Crystal & Space group & Functional & Remark & Highest phonon wavenumber at q = 0 (without LO–TO splitting) [cm^-1] \\
\hline
LaPSb & F-43m & ML-r2SCAN & without LO-TO splitting & 234 \\
Ba$_2$TiRuO$_6$ & P2/m, no. 10 & ML-r2SCAN & without LO-TO splitting & 748 \\
Ba2Mg9AlHg3BiTe17 & P-1 & ML-r2SCAN & without LO-TO splitting & 319 \\
ScZr$_{11}$N$_{16}$ & Pm, no. 6 & ML-r2SCAN+U & without LO-TO splitting & 727 \\
Rb$_2$Sn$_2$O$_3$ & I2$_1$3, no. 199 & ML-r2SCANh & without LO-TO splitting & 662 \\
Cu$_2$MnAc$_2$S$_6$ & C2/m, no. 12 & ML-r2SCAN & without LO-TO splitting & 328 \\
MnRhGe$_3$ & I4mm, no. 107 & ML-r2SCAN & without LO-TO splitting & 278 \\
Ca$_3$S$_3$CuGe$_2$O$_{14}$ & P2$_1$/c, no. 14 & ML-r2SCAN & without LO-TO splitting & 1119 \\
K$_4$Ru(FO$_2$)$_6$ & R$\bar{3}$, no. 148 & ML-r2SCAN & without LO-TO splitting & 1052 \\
SrCa$_3$Rh & Pm$\bar{3}$m, no. 221 & ML-r2SCAN & without LO-TO splitting & 213 \\
Hg4TeSe3 & P-43m & ML-r2SCAN & without LO-TO splitting & 160 \\
CaTm$_2$Ti$_3$O$_{10}$ & Cmcm, no. 63 & ML-r2SCAN & without LO-TO splitting & 852 \\
RbPaOS2 & P21/m & ML-r2SCAN & without LO-TO splitting & 700 \\
Ni2Al6O11 & P1 & ML-r2SCAN+U & without LO-TO splitting & 808 \\
Sr$_3$Fe$_2$CoGe$_6$ & Cmcm, no. 63 & ML-r2SCAN & without LO-TO splitting & 274 \\
calcium thiogallate & Cccm, no. 66 & ML-r2SCAN & without LO-TO splitting & 409 \\
TbSb3O6 & Pbcn & ML-r2SCAN & without LO-TO splitting & 754 \\
Ca$_4$HfGeO$_8$ & P2$_1$/m, no. 11 & ML-r2SCAN & without LO-TO splitting & 799 \\
La6MgTe8 & Fm-3m & ML-r2SCAN+rVV10 & without LO-TO splitting & 174 \\
ScIrAsO$_6$ & P$\bar{3}$1c, no. 163 & ML-r2SCAN+U & without LO-TO splitting & 730 \\
Lu$_2$VO$_5$ & Cmcm, no. 63 & ML-r2SCAN+U & without LO-TO splitting & 789 \\
In$_2$Ti$_3$O$_9$ & P2$_1$/m, no. 11 & ML-r2SCANh & without LO-TO splitting & 861 \\
BaSrCo$_4$Si$_4$ & I4/mmm, no. 139 & ML-r2SCAN & without LO-TO splitting & 416 \\
Chevrel-phase lanthanum molybdenum sulfide & - & ML-r2SCAN & without LO-TO splitting & 429 \\